Crystal, Space group, System, Method, Remark, Defect formation energy with EF halfway between the VBM and CBM [eV]
GaPt2Zr2Sb, #122, "Ca(Sb) defect, in the growth that favours it most", ML-r2SCAN with HSE06 band edges, further charges may be stable, 2.1